ML-r²SCAN+rVV10 predicts that monoclinic RbSb$_3$Se$_5$ (No. 14) has a largest gap in the phonon spectrum of 13 cm^-1. ML-r2SCAN predicts that orthorhombic Li$_2$Ge$_4$S$_9$ (No. 44) has a largest gap in the phonon spectrum of 30 cm^-1. ML-r²SCAN+U predicts that LaCoAl3O7 (Cmme) has a largest gap in the phonon spectrum of 30 cm^-1. ML-r2SCAN gives Cu2Cr3SnSb8 (R-3m) a largest gap in the phonon spectrum of 10 cm^-1. ML-r2SCAN predicts that tetragonal NaNi$_2$As$_2$ (No. 139) has a largest gap in the phonon spectrum of 9 cm^-1. ML-r2SCAN gives hexagonal Mg$_2$In (No. 194) a largest gap in the phonon spectrum of 12 cm^-1. ML-r2SCAN predicts that CsCl-type RbF has a largest gap in the phonon spectrum of 6 cm^-1. ML-r2SCAN predicts that Na4EuSi2Se6 (C2) has a largest gap in the phonon spectrum of 140 cm^-1. ML-r²SCAN+rVV10 gives hexagonal Co$_3$TiS$_5$ (No. 187) a largest gap in the phonon spectrum of 15 cm^-1. ML-r2SCAN gives tetragonal CsTb$_2$Bi$_4$I$_3$O$_{11}$ (No. 123) a largest gap in the phonon spectrum of 19 cm^-1. ML-r²SCAN+U gives tetragonal Li$_3$La$_2$Sc$_3$O$_{10}$ (No. 139) a largest gap in the phonon spectrum of 28 cm^-1. ML-r2SCAN gives orthorhombic Li$_4$La$_3$BiSe$_8$ (No. 47) a largest gap in the phonon spectrum of 8 cm^-1. ML-r2SCAN gives Na2AgSbS3 (P21/c) a largest gap in the phonon spectrum of 32 cm^-1. ML-r2SCAN gives monoclinic LaRuSi$_2$ (No. 11) a largest gap in the phonon spectrum of 29 cm^-1. ML-r²SCAN+rVV10 gives orthorhombic BaAg$_2$ZrSe$_4$ (No. 23) a largest gap in the phonon spectrum of 45 cm^-1. ML-r2SCAN predicts that monoclinic Cs$_3$PO$_4$ (No. 8) has a largest gap in the phonon spectrum of 358 cm^-1. ML-r2SCAN gives monoclinic LiAg$_3$Pt$_2$O$_6$ (No. 12) a largest gap in the phonon spectrum of 41 cm^-1. ML-r²SCAN+U gives orthorhombic CuMnAsO$_4$ (No. 63) a largest gap in the phonon spectrum of 214 cm^-1. ML-r2SCAN gives cubic CdCu$_5$Se$_8$ (No. 216) a largest gap in the phonon spectrum of 12 cm^-1. ML-r²SCAN+U gives Na2CaNi3Se2O12 (R3) a largest gap in the phonon spectrum of 49 cm^-1. ML-r²SCAN+rVV10 gives orthorhombic Ca$_2$BeSbAs (No. 36) a largest gap in the phonon spectrum of 99 cm^-1. ML-r²SCAN+U gives orthorhombic CoTe$_6$O$_{13}$ (No. 55) a largest gap in the phonon spectrum of 34 cm^-1. ML-r2SCAN gives triclinic Hf$_2$V$_2$Au$_6$Se$_{11}$S$_3$ (No. 1) a largest gap in the phonon spectrum of 47 cm^-1. ML-r2SCAN gives Lu2VSi (Fm-3m) a largest gap in the phonon spectrum of 39 cm^-1.